{"compound": "SrV2O6(100)/ZnSnP2(101) stack", "method": "ML-r²SCAN+rVV10 with HSE06 band edges", "valence band discontinuity ΔE_v (positive if higher in the film) [eV]": -3.55}